Estimated by a model fitted to DFT

formula, space group, system, method, result
TiC, Fm-3m, "vacancy-mediated Hf_Ti (V_Ti partner), rock-salt", ML-predicted r2SCAN, rate-limiting migration barrier 5.23 eV
In2O3, -, "interstitially diffusing C in charge state -2, bixbyite", ML-r2SCAN, migration enthalpy 1.93 eV
ZnSe, F-43m, "Zr interstitial [+1], zinc-blende", ML-HSE06, kinetic barrier to long-range diffusion 1.6 eV
YF3, Pnma, "Zr interstitial in the +2 charge state, orthorhombic", surrogate r2SCAN, migration enthalpy 1.87 eV